Rough figures, taken from calculations and perturbed at random

Crystal & Symmetry & Case & Method & Binding energy E$_{b}$ (positive if bound) for $\mathrm{v_{O}}^{-2}$ + $\mathrm{v_{O}}^{-1}$ -> ($\mathrm{v_{O}}$–$\mathrm{v_{O}}$)$^{-3}$ [eV] \\
\hline
monoclinic HfO$_{2}$ & P2$_{1}$/c & missing O atom neighboring a missing O atom & approximate HSE06 & 0.81 \\